LiPdAg (P63/mmc) was studied in ML-r2SCAN, where its magnetic moment equals 0.00 μ_B/atom.
MgFeSbO<sub>5</sub> (C2/c, monoclinic) was studied in ML-r²SCAN+U and HSE06, where its maximum polar-mode LO frequency ω<sub>LO</sub> equals 837 cm^-1.